Estimates, from a fitted model

# ML-estimated E_g [electron volts]; ML-estimated Debye characteristic temperature [K]; ML-estimated heat of formation [eV atom⁻¹]; ML-estimated coefficient of linear thermal expansion [ppm/°C]
NaAlGe3Se8 2.4 196 -0.62 13
TaSmSr2O6 4.4 411 -3.4 8
BaZn0.5Cd0.5GaF7 6.9 312 -3.2 17
Pt3MnO8Bi2 1.0 295 -1.1 8
MgAgBSe3 2.5 204 -0.61 9
Na0.5Sb0.4Se3.6 1.5 161 -0.27 25
WCs2O4 5.4 155 -2.4 29
NiSrTeO 0.64 215 -1.6 16
Te0.96Se0.04O2 3.5 236 -1.1 17
Al0.1Ga1.9O3 5.1 565 -2.3 6.6
Lu0.96Eu0.04PO4 8.6 486 -3.4 6.0
CrH2Cl2O7 3.2 232 -0.54 36
Hg4In5CsSe12 1.5 149 -0.57 11
Y2GeO4(CO3) 5.7 500 -2.9 8
BaTeSe3 (P63/mmc) 1.3 174 -1.0 18
Al3Si3Ag4BrO12 3.7 340 -2.4 6.1
CdZnC4N4 6.0 187 0.17 5.1
TlYSe2 1.5 194 -1.5 16
AgScS2 2.1 264 -1.4 13
CsBr0.1Cl0.9 7.8 166 -2.3 48
YBiRuClO4 1.3 292 -2.1 10
Zn0.99Cu0.01WO4 3.6 371 -2.1 9
Cr2RbPS7 1.6 243 -0.8 18
Mn0.96Pb0.04S2 (Pa-3) 1.8 340 -0.71 14